Learned estimates of DFT results for materials that may not exist (not first-principles results)

Crystal & Space group & Functional & Electron effective mass m* [mₑ] \\
\hline
Fe$_2$CdBaO$_5$ & Pmma, no. 51 & ML-r2SCAN+U & 1.09 \\
C$_7$H$_{16}$Ti$_2$O$_9$ & P2$_1$2$_1$2, no. 18 & ML-r2SCAN+rVV10 & 19.1 \\
YSbF$_8$ & P2$_1$/m, no. 11 & ML-r²SCAN & 0.99 \\
TlSbH$_2$Cl$_8$ & P$\bar{1}$, no. 2 & ML-r2SCAN+rVV10 & 2.37 \\